Approximate values from a learned model for real and hypothetical materials.

Compound, Symmetry, System, Theory, Remark, E_form at the VBM (q = 0) [eV]
MgBeSe2, Pna2_1, "Se self-interstitial, in the growth that favours it most", ML-r2SCAN+rVV10 with HSE06 band edges, further charges may be stable, 2.0